Estimates, from a fitted model

# ML-estimated formation energy [eV/atom]; ML-estimated Debye temperature Θ_D [K]; ML-estimated fusion temperature [K]; ML-estimated isotropic shear modulus [gigapascals]; ML-estimated polycrystalline bulk modulus [gigapascals]
Na$_3$Ag$_2$B$_3$O$_7$: -1.99 335 1006 20.5 55
Cr$_3$Sb$_2$: -0.06 298 1358 44.6 80
MgH$_2$SeO$_5$: -1.51 440 836 31.4 47.9
LiYI4: -1.53 138 872 8.4 14.7
Gd$_3$C$_2$O$_8$Cl: -2.86 375 1624 43.3 104
Na$_3$GdCl$_6$ (Fm-3m, No. 225): -2.31 231 893 10.6 23.7
Tl$_2$GeO$_5$: -1.21 280 1298 36.5 98
BeB$_2$F$_8$: -3.18 296 352 11.1 10.8
CeBr$_4$O$_{12}$: -0.52 236 562 14.5 26.8
Cs$_2$CaIn$_2$Te$_2$O$_9$: -1.86 257 1314 24.4 47.0
RhPb$_3$ (Im-3, No. 204): -0.13 141 810 20.8 64
NiCS$_3$: -0.22 307 986 24.0 36.8
K$_4$ReCl$_8$: -1.76 179 729 7.2 16.2
Zr$_6$C$_5$: -1.04 618 3200 138 199
CrF6: -2.03 226 259 7.7 11.2
Ag$_2$IrGe: -0.01 203 1176 36.3 152